Estimates from a network trained on simulations for possibly hypothetical materials (not calculations)

crystal  symmetry  method  effective mass (holes) [m_e]
K2ThF6  Fm-3m  ML-r2SCAN+rVV10  5.6
Y16TiMo15O48  P-1  ML-DFT (r2SCAN)  8.6